Estimated by a model fitted to DFT

[ML-estimated r²SCAN+rVV10] film of hexagonal HfB2(11-20) on TiO2(101) [P42/mnm] (remark: this method failed a lab check: work of separation): separation work = 2.2 J/m^2